Machine-learning estimates, not calculations

estimated r2SCAN+rVV10 predicts that cubic Ti$_3$AlC(100) grown on rhombohedral HgIn(01$\bar{1}$2) has a W$_{sep}$ of 2.11 J/m². estimated r2SCAN+rVV10 gives monoclinic Bi$_2$O$_3$(010) grown on rhombohedral Ga$_2$O$_3$(01$\bar{1}$2) a W$_{sep}$ of 0.61 J/m². estimated r2SCAN+rVV10 predicts that tetragonal Zr$_5$Te$_4$(110) grown on tetragonal CsAgO(110) (remark: this method failed a lab check: work of separation) has a W$_{sep}$ of 0.85 J/m². estimated r2SCAN+rVV10 gives cubic LuRh$_2$(100) grown on hexagonal MoTe$_2$(0001) (remark: this method failed a lab check: work of separation) a W$_{sep}$ of 1.33 J/m². estimated r2SCAN+rVV10 gives Ba(110) on Ti-terminated CaTiO$_3$(010) (orthorhombic perovskite type) (remark: this method failed a lab check: a work of adhesion's change between two substrates) a W$_{sep}$ of 1.59 J/m². estimated r2SCAN+rVV10 predicts that tetragonal CuAl$_2$(101) grown on orthorhombic ZrSi$_2$(001) has a W$_{sep}$ of 2.18 J/m². estimated r2SCAN+rVV10 predicts that hexagonal Nb$_4$AlC$_3$(0001) grown on cubic AgCl(100) (remark: this method failed a lab check: work of separation) has a W$_{sep}$ of 2.5 J/m². estimated r2SCAN+rVV10 gives Pb(111) on YVO$_4$(110) (zircon type) (remark: this method failed a lab check: a work of adhesion's change between two substrates) a W$_{sep}$ of 0.45 J/m². estimated r2SCAN+rVV10 gives Pm-3m ThRh3(100) on R-3 CaSnO3(10-14) (remark: this method failed a lab check: work of separation) a W$_{sep}$ of 1.95 J/m². estimated r2SCAN+rVV10 predicts that orthorhombic Pd$_2$B(101) grown on cubic PbTe(110) (remark: this method failed a lab check: work of separation) has a W$_{sep}$ of 1.24 J/m². estimated r2SCAN+rVV10 gives cubic ZrIr$_3$(111) grown on orthorhombic RuB$_2$(100) a W$_{sep}$ of 4.67 J/m². estimated r2SCAN+rVV10 predicts that rhombohedral MgCN$_2$(01$\bar{1}$2) grown on orthorhombic Zn$_2$PN$_3$(100) has a W$_{sep}$ of 0.58 J/m². estimated r2SCAN+rVV10 gives cubic SiGe(110) grown on tetragonal LaOF(100) a W$_{sep}$ of 1.82 J/m². estimated r2SCAN+rVV10 predicts that cubic Al(100) grown on orthorhombic PrScO$_3$(100) (remark: this method failed a lab check: work of separation) has a W$_{sep}$ of 1.39 J/m². estimated r2SCAN+rVV10 gives cubic LaMg$_2$(110) grown on cubic YIr$_2$(110) a W$_{sep}$ of 3.68 J/m². estimated r2SCAN+rVV10 predicts that tetragonal BaTiO$_3$(110) grown on hexagonal LaSeF(0001) has a W$_{sep}$ of 1.07 J/m².